Rough figures, taken from calculations and perturbed at random

- cubic GaAs, As-on-Ga antisite adjacent to a substitutional Zn impurity at the Ga site: approximate HSE06 binding energy Eb (As_{Ga}[+1] + Zn_{Ga}[-1] ⇌ (As_{Ga}-Zn_{Ga})[0], > 0 is attractive) -0.14 eV
- polar orthorhombic HfO2 (Pca21), substitutional Mg impurity at the Hf site adjacent to a substitutional Ta impurity at the Hf site: approximate HSE06 (remark: some electrons of Mg_Hf–Ta_Hf(-5) may be the host's own; Mg_Hf–Ta_Hf(-5) may not be converged; some electrons of Ta_Hf(-3) may be the host's own) binding energy Eb (Mg_{Hf}[-2] + Ta_{Hf}[-3] ⇌ (Mg_{Hf}-Ta_{Hf})[-5], > 0 is attractive) -0.78 eV
- InGaZnO4 (P2/m), substitutional Al impurity at the Zn site adjacent to an In vacancy, an ordered alloy: approximate HSE06 (remark: Al_Zn–v_In can rearrange into a lower defect) binding energy Eb (Al_{Zn}[+1] + V_{In}[-2] ⇌ (Al_{Zn}-V_{In})[-1], > 0 is attractive) 0.86 eV
- monoclinic ZrO2 (P21/c), substitutional Sc impurity at the Zr site adjacent to a substitutional Ti impurity at the Zr site: approximate HSE06 (remark: the host may rearrange around Sc_Zr–Ti_Zr(+2); the host may rearrange around Sc_Zr(+1)) binding energy Eb (Sc_{Zr}[+1] + Ti_{Zr}[+1] ⇌ (Sc_{Zr}-Ti_{Zr})[+2], > 0 is attractive) 0.09 eV
- hexagonal La2O3 (P-3m1), substitutional N impurity at the O site adjacent to a substitutional Sr impurity at the La site: approximate HSE06 (remark: N_O–Sr_La(+6) may not be converged; the host may rearrange around N_O(+7); N_O(+7) may not be converged) binding energy Eb (N_{O}[+7] + Sr_{La}[-1] ⇌ (N_{O}-Sr_{La})[+6], > 0 is attractive) 0.92 eV
- beta-Ga2O3, substitutional Zr impurity at the Ga site adjacent to an O vacancy: approximate HSE06 (remark: Zr_Ga–v_O(+3) has rearranged away from the named sites) binding energy Eb (Zr_{Ga}[+1] + V_{O}[+2] ⇌ (Zr_{Ga}-V_{O})[+3], > 0 is attractive) -1.53 eV
- sapphire (Al2O3), substitutional Mg impurity at the Al site adjacent to an Al vacancy: approximate HSE06 (remark: Mg_Al–v_Al(+2) can rearrange into a lower defect; the host may rearrange around Mg_Al–v_Al(+2); Mg_Al–v_Al can rearrange into a lower defect; v_Al(+3) can rearrange into a lower defect; the host may rearrange around v_Al(+3); v_Al can rearrange into a lower defect) binding energy Eb (Fermi energy at the valence band edge, > 0 is attractive) 1.03 eV
- HfZrO4 (Pc), substitutional Ti impurity at the Hf site adjacent to the H interstitial, an ordered alloy: approximate HSE06 binding energy Eb (Ti_{Hf}[+1] + H_{i}[+1] ⇌ (Ti_{Hf}-H_{i})[+2], > 0 is attractive) -0.01 eV
- diamond cubic Si, Sb substitutional adjacent to the C interstitial: approximate HSE06 binding energy Eb (Sb_{Si}[+1] + C_{i}[-1] ⇌ (Sb_{Si}-C_{i})[0], > 0 is attractive) 0.07 eV
- bixbyite In2O3 (Ia-3), substitutional Al impurity at the In site adjacent to a substitutional Zn impurity at the In site: approximate HSE06 binding energy Eb (Al_{In}[0] + Zn_{In}[-1] ⇌ (Al_{In}-Zn_{In})[-1], > 0 is attractive) 0.01 eV
- rhombohedral perovskite LaAlO3, substitutional Hf impurity at the Al site adjacent to a La vacancy: approximate HSE06 binding energy Eb (Fermi energy at the conduction band edge, > 0 is attractive) 0.65 eV
- diamond-cubic Ge (Fd-3m), As on Ge's site next to Sn on Ge's site: approximate HSE06 binding energy Eb (As_{Ge}[+1] + Sn_{Ge}[0] ⇌ (As_{Ge}-Sn_{Ge})[+1], > 0 is attractive) -0.23 eV